Crystal & Space group & Method & Imaginary part of the dielectric constant due to interband transitions at 2 eV \\
\hline
PdInZrHf₉ & R3̄m, rhombohedral & ML-DFT (r2SCAN) & 23.1 \\
Au₁₂CuPd₃ & P4/mmm, tetragonal & ML-DFT (r2SCAN) & 11.8 \\
La2Tl3As3Pd2 & I4mm & ML-DFT (r2SCAN) & 17.2 \\
AlPd₂MgSr & P4/nmm, tetragonal & ML-DFT (r2SCAN) & 8.7 \\
WNb₅Ta₆ & Immm, orthorhombic & ML-DFT (r2SCAN) & 12.1 \\
Pt₃₆PdBi₇Sn₇Zn₃ & P4/mmm, tetragonal & ML-DFT (r2SCAN) & 32.9 \\
La₃CS₂ & C2/m, monoclinic & ML-DFT (r2SCAN) & 3.58 \\
Y2CuSi3 & P6/mmm & ML-DFT (r2SCAN) & 25.2 \\
Ag₂RuSr₄ & C2/m, monoclinic & ML-DFT (r2SCAN) & 13.2 \\
In3Cu4Si2 & C2/m & ML-DFT (r2SCAN) & 27.8 \\
Ti₄C₂AsO & P6̄m2, hexagonal & ML-DFT (r2SCAN) & 16.1 \\
Zn₂Sc₃Si₃ & Cmcm, orthorhombic & ML-DFT (r2SCAN) & 18.2 \\
Ag₃Cu₂₁Zr₈Se₂₄ & Amm2, orthorhombic & ML-r2SCAN+rVV10 & 9.7 \\
MgGaSi2 & I-42d & ML-r2SCAN+rVV10 & 13.8 \\
HfTeS & P3m1, trigonal & ML-r2SCAN+rVV10 & 14.6 \\
ZnNb₅As₂ & I4/mcm, tetragonal & ML-DFT (r2SCAN) & 23.1 \\